Estimates, from a fitted model

# ML-estimated Debye temperature [kelvin]; ML-estimated atomic volume [Å³]; ML-estimated bulk modulus [GPa]
Lu0.765Pr0.135Fe6Ge6 (P6/mmm) = 442, 13.95, 152
RbCrH2NO3 = 291, 13.41, 26.4
Ir0.9Ru0.1 = 405, 14.08, 338
ZrGaPd2 = 199, 16.24, 141
NdSbPt = 239, 24.0, 111
TaNi0.04V0.96 (Im-3m) = 278, 16.03, 176
Nd2Si5Rh3 = 378, 16.73, 146
SrCr2Si2 = 382, 18.82, 73